Estimated by a model fitted to DFT

At the ML-r2SCAN+rVV10 level, hexagonal Nb2AlC (0001) covered by tetragonal HfSiS (001) shows an ideal work of separation of 2.69 J/m².

At the ML-r2SCAN+rVV10 level, cubic MgS (100) covered by trigonal TiSe2 (0001) (remark: this method failed a lab check: work of separation) shows an ideal work of separation of 0.3 J/m².

According to ML-r2SCAN+rVV10, Pmmn Cu3Al(001) on P6/mmm AlB2(0001) has an ideal work of separation of 2.97 J/m².

At the ML-r2SCAN+rVV10 level, tetragonal Ta2Si (211) covered by cubic Pd13Te3 (100) shows an ideal work of separation of 3.94 J/m².

According to ML-r2SCAN+rVV10, orthorhombic GeAsSe (001) covered by hexagonal LaSeF (0001) has an ideal work of separation of 0.27 J/m².

At the ML-r2SCAN+rVV10 level, cubic Mo3Ge (100) covered by B2 PrMg (100) shows an ideal work of separation of 3.05 J/m².

At the ML-r2SCAN+rVV10 level, Im-3m W(110) on P63/m Nb3Se4(10-10) shows an ideal work of separation of 2.14 J/m².

At the ML-r2SCAN+rVV10 level, hexagonal MoC (11-20) covered by cubic DyH2 (110) shows an ideal work of separation of 2.87 J/m².

At the ML-r2SCAN+rVV10 level, hexagonal Na3P (0001) covered by NaTl-type LiGa (111) (remark: this method failed a lab check: work of separation) shows an ideal work of separation of 0.73 J/m².

According to ML-r2SCAN+rVV10, Ta-terminated ε-TaN-structured TaN (0001) with a V (110) overlayer (remark: this method has passed no lab check, and failed one on pairs that react) has an ideal work of separation of 5.52 J/m².

According to ML-r2SCAN+rVV10, hexagonal TaSi2 (10-11) covered by tetragonal FePt (101) has an ideal work of separation of 3.66 J/m².

At the ML-r2SCAN+rVV10 level, cubic InSb (110) covered by cubic Cu3Au (110) (remark: this method failed a lab check: work of separation) shows an ideal work of separation of 1.73 J/m².

According to ML-r2SCAN+rVV10, Fm-3m TiN(100) on Pm-3m VIr3(100) has an ideal work of separation of 3.32 J/m².

According to ML-r2SCAN+rVV10, LaInO3 (001) with a Ga (010) overlayer (remark: this method failed a lab check: a work of adhesion's change between two substrates) has an ideal work of separation of 1.41 J/m².

According to ML-r2SCAN+rVV10, tetragonal PtS (110) covered by orthorhombic CuSbS2 (001) has an ideal work of separation of 1.03 J/m².

At the ML-r2SCAN+rVV10 level, rhombohedral LiCoO2 (0001) covered by tetragonal Cr5B3 (112) (remark: this method failed a lab check: work of separation) shows an ideal work of separation of 1.15 J/m².

At the ML-r2SCAN+rVV10 level, trigonal Ac2O3 (0001) covered by fcc Rh (111) (remark: this method failed a lab check: work of separation) shows an ideal work of separation of 1.88 J/m².

According to ML-r2SCAN+rVV10, cubic ScF3 (110) covered by bcc Nb (110) (remark: this method failed a lab check: work of separation) has an ideal work of separation of 0.84 J/m².

According to ML-r2SCAN+rVV10, cubic GaAs (100) covered by CsCl-type NdZn (100) (remark: this method failed a lab check: work of separation) has an ideal work of separation of 2.5 J/m².

At the ML-r2SCAN+rVV10 level, cubic Si (111) covered by trigonal Ni2In3 (10-10) (remark: this method failed a lab check: work of separation) shows an ideal work of separation of 2.64 J/m².

At the ML-r2SCAN+rVV10 level, rock-salt TbTe (100) covered by cubic YSe (100) shows an ideal work of separation of 0.59 J/m².

According to ML-r2SCAN+rVV10, cubic MgAl2O4 (110) covered by cubic SrHg (110) (remark: this method failed a lab check: work of separation) has an ideal work of separation of 1.17 J/m².

According to ML-r2SCAN+rVV10, tetragonal SrGa4 (103) covered by tetragonal W2B (101) has an ideal work of separation of 3.14 J/m².

According to ML-r2SCAN+rVV10, orthorhombic PtSi (011) covered by orthorhombic YGe (111) has an ideal work of separation of 2.06 J/m².

At the ML-r2SCAN+rVV10 level, tetragonal SrMoO4 (001) covered by tetragonal XeIF7 (001) shows an ideal work of separation of 0.22 J/m².

According to ML-r2SCAN+rVV10, tetragonal Ta3B2 (111) covered by orthorhombic Zr2Se (110) has an ideal work of separation of 3.84 J/m².

According to ML-r2SCAN+rVV10, cubic ZnAl2O4 (100) covered by cubic PrN (100) has an ideal work of separation of 1.97 J/m².

At the ML-r2SCAN+rVV10 level, cubic ZrN (100) covered by marcasite-type CuSe2 (010) shows an ideal work of separation of 1.61 J/m².

According to ML-r2SCAN+rVV10, orthorhombic Ca2Si (011) covered by hexagonal Ti (0001) (remark: this method failed a lab check: work of separation) has an ideal work of separation of 1.97 J/m².

At the ML-r2SCAN+rVV10 level, tetragonal Ga2Te5 (100) covered by trigonal Ni2In3 (10-10) (remark: this method failed a lab check: work of separation) shows an ideal work of separation of 1.12 J/m².

At the ML-r2SCAN+rVV10 level, P21/m MoTe2(001) on Fm-3m HfO2(111) (remark: this method failed a lab check: work of separation) shows an ideal work of separation of 0.42 J/m².

According to ML-r2SCAN+rVV10, cubic CdSe (110) covered by cubic InP (100) has an ideal work of separation of 0.67 J/m².